Calculated results with some random noise added

We ran approximate HSE06 on an empty O lattice site adjacent to the Y-on-Zr substitution in zircon-type ZrSiO4 and found that its binding energy (positive if they attract) (between neutral defects) is 3.45 eV.

We ran approximate HSE06 on the As_Si-F_i complex in 4H-SiC (P63mc) and found that its binding energy at E_F = mid-gap is 0.82 eV.

We ran approximate HSE06 on O substituting for N directly beside O occupying one N site in wurtzite GaN and found that its energy lowering upon pairing, O_N(+1) + O_N(+1) → O_N–O_N(+2) is -0.5 eV.

We ran approximate HSE06 on a single S atom replacing O directly beside one As atom in place of a host Si atom in α-quartz SiO2 and found that its pair binding energy at total charge -1 is 1.39 eV.

We ran approximate HSE06 on N substituting for O as a nearest neighbour of Y occupying one La site in hexagonal La2O3 (P-3m1) and found that its E_B (neutral) is 0.46 eV.

We ran approximate HSE06 on S on N's site next to Si on Al's site in wurtzite AlN (P63mc) and found that its binding energy associated with S_N(+1) + Si_Al(+1) → S_N–Si_Al(+2) is -0.71 eV.

We ran approximate HSE06 on tin at a gallium site paired with the oxygen vacancy in InGaZnO4 (P2/m) (an ordered alloy) and found that its binding energy when E_F lies at mid-gap is -0.91 eV.

We ran approximate HSE06 on Si on the B site next to a missing N atom in cubic BN (remark: v_N can rearrange into a lower defect) and found that its binding energy of the pair in charge state -2 is 7.41 eV.

When the first-neighbour pair formed by one H atom in an interstitial position and S on the O sublattice in β-Ga2O3 is calculated with approximate HSE06, the binding energy (positive if they attract) (Fermi level at the conduction band's bottom) is 0.18 eV.

We ran approximate HSE06 on Bi on Si's site next to interstitial F in silicon and found that its binding energy (positive if they attract) (Bi_Si(+1) + F_i(-1) → Bi_Si–F_i(0)) is 0.88 eV.

When the H interstitial directly beside Y occupying one Hf site in hafnon, HfSiO4 is calculated with approximate HSE06, the neutral binding energy is 6.5 eV.

When La on Ca's site next to Na on Ca's site in fluorite CaF2 is calculated with approximate HSE06, the binding energy (positive if they attract) (between neutral defects) is 8.11 eV.

We ran approximate HSE06 on indium at a hafnium site paired with lanthanum on the hafnium site in monoclinic HfO2 (P21/c) (remark: the host may rearrange around In_Hf–La_Hf(+2); the host may rearrange around In_Hf(+1); the host may rearrange around La_Hf(+1)) and found that its reaction energy gain for In_Hf(+1) + La_Hf(+1) → In_Hf–La_Hf(+2) is 0.85 eV.

We ran approximate HSE06 on Mg on In's site next to Ti on In's site in cubic In2O3 and found that its energy lowering upon pairing, Mg_In(-1) + Ti_In(+1) → Mg_In–Ti_In(0) is 0.59 eV.

When F on O's site next to a vacancy of O in cubic Sc2O3 (Ia-3) is calculated with approximate HSE06, the charge-conserving binding energy for F_O(-1) + v_O(0) → F_O–v_O(-1) is 0.46 eV.

When Si occupying one Ge site next to a vacancy on the Ge sublattice in germanium is calculated with approximate HSE06, the binding energy (positive if they attract) (Si_Ge(0) + v_Ge(0) → Si_Ge–v_Ge(0)) is 0.29 eV.